Estimates for ideal, clean interfaces

compound  theory  remark  result
film of Sr(111) on Sc-terminated ScB2(11−21)  ML-estimated r²SCAN+rVV10  this method has passed no lab check, and failed one on pairs that react  ideal work of separation (W_sep) 1.13 J/m²
P4/mcc TaTe4(100) on Im-3m W(110)  ML-estimated r²SCAN+rVV10  -  separation work 2.1 J/m²
film of ScSi(010) on cubic La(100)  ML-estimated r²SCAN+rVV10  -  separation work 1.93 J/m²
film of Y(0001) on VN(001)  ML-estimated r²SCAN+rVV10  this method has passed no lab check, and failed one on pairs that react  ideal work of separation (W_sep) 2.4 J/m²
film of Re(10-11) on Bi12SiO20(110)  ML-estimated r²SCAN+rVV10  this method failed a lab check: work of separation  separation work 2.06 J/m²
film of Ca2GeO4(101) on LuNiSb(110)  ML-estimated r²SCAN+rVV10  -  separation work 1.59 J/m²
Pnma Cr3C2(001) on R-3m PdCoO2(0001)  ML-estimated r²SCAN+rVV10  -  separation work 5.27 J/m²
film of YSi(111) on LaRh(010)  ML-estimated r²SCAN+rVV10  -  separation work 1.7 J/m²
film of TiN(100) on FeSi(110)  ML-estimated r²SCAN+rVV10  this method failed a lab check: work of separation  separation work 2.04 J/m²
film of ZrB12(100) on MgTiO3(01-12)  ML-estimated r²SCAN+rVV10  this method failed a lab check: work of separation  separation work 2.37 J/m²
film of Fe(110) on polar orthorhombic hafnia-structured ZrO2(100)  ML-estimated r²SCAN+rVV10  this method failed a lab check: a work of adhesion's change between two substrates  ideal work of separation (W_sep) 1.85 J/m²
film of SrNbO3(010) on SrMg2Sb2(0001)  ML-estimated r²SCAN+rVV10  this method failed a lab check: work of separation  separation work 1.36 J/m²
film of AgAlSe2(101) on ZnF2(110)  ML-estimated r²SCAN+rVV10  -  separation work 0.45 J/m²
Pm-3n Nb3Ge(100) on R-3 ZnPtF6(01-12)  ML-estimated r²SCAN+rVV10  this method failed a lab check: work of separation  separation work 4.68 J/m²
Pm-3m VIr3(111) on Pa-3 PdSb2(100)  ML-estimated r²SCAN+rVV10  -  separation work 2.49 J/m²
Al(111) on Si3N4(10−10) (α-silicon nitride structure)  ML-estimated r²SCAN+rVV10  this method failed its lab check  ideal work of separation (W_sep) 2.56 J/m²